Surrogate-model predictions

ML-predicted r2SCAN+rVV10 gives niobium(110) [Im-3m] on a SrGa4(101) [I4/mmm] substrate an interface separation energy of 2.99 J m⁻².
ML-predicted r2SCAN+rVV10 gives P21/m Ir4Si5(100) on F-43m NbRuSb(110) (remark: this method failed a lab check: work of separation) an interface separation energy of 2.82 J m⁻².
ML-predicted r2SCAN+rVV10 gives RbNdSe2(10-14) [R-3m] on a germanium monosulfide (100) [Pnma] substrate an interface separation energy of 0.43 J m⁻².
ML-predicted r2SCAN+rVV10 gives YGe(001) [Cmcm] on a Cu3Al(021) [Pmmn] substrate an interface separation energy of 2.12 J m⁻².
ML-predicted r2SCAN+rVV10 gives ditantalum silicide (211) [I4/mcm] on a platinum(110) [Fm-3m] substrate an interface separation energy of 5.38 J m⁻².
ML-predicted r2SCAN+rVV10 predicts that tantalum hemicarbide (01-11) [P-3m1] on a titanium monosilicide (110) [Pnma] substrate has an interface separation energy of 3.15 J m⁻².
ML-predicted r2SCAN+rVV10 predicts that zirconium(10-11) [P63/mmc] on a silver subfluoride (01-11) [P-3m1] substrate has an interface separation energy of 3.44 J m⁻².
ML-predicted r2SCAN+rVV10 predicts that Fm-3m Fe3Al(100) on Pnma CsPbBr3(010) (remark: this method failed a lab check: work of separation) has an interface separation energy of 1.12 J m⁻².